Compound	Method	Remark	Static dielectric constant
glassy niobium oxynitride (NbO₁.₀₉₈N₀.₉₃₅)	ML-DFT (r2SCAN)	a learned potential made the glass	32.3
glassy Hf₀.₇Si₀.₂₂Al₀.₀₈Ox	ML-DFT (r2SCAN)	a learned potential made the glass	13.9
amorphous Al69Hf31 oxynitride with 6% N	ML-DFT (r2SCAN)	a learned potential made the glass	12.1
glassy silicon aluminum oxynitride (Si₀.₈₅Al₀.₁₅O₀.₅₀₈N₀.₉₄₄)	ML-DFT (r2SCAN)	a learned potential made the glass	7.6
glassy tellurium oxynitride (TeO₁.₆₆N₀.₂₂₆)	ML-DFT (r2SCAN)	a learned potential made the glass	23.3
glassy Se₀.₇₂Ge₀.₁₄Sb₀.₁₁S₀.₀₃	ML-DFT (r2SCAN)	a learned potential made the glass	11.2
glassy Zn₀.₆₁Ta₀.₂₂Si₀.₁In₀.₀₇Ox	ML-DFT (r2SCAN)	a learned potential made the glass	14.1
glassy Zn₀.₅₇W₀.₂₈Ba₀.₁₅Ox	ML-DFT (r2SCAN)	a learned potential made the glass	12.5
glassy Y₀.₆₅Zr₀.₁₆Hf₀.₁Ta₀.₀₉Ox	ML-DFT (r2SCAN)	a learned potential made the glass	20.2
amorphous Mg22Se59Sb19	ML-DFT (r2SCAN)	a learned potential made the glass	18.7
amorphous Ta63Ti22Nb15 oxide	ML-DFT (r2SCAN)	a learned potential made the glass	21.6
glassy Al₀.₇Zr₀.₂₇Hf₀.₀₃Ox	ML-DFT (r2SCAN)	a learned potential made the glass	12.9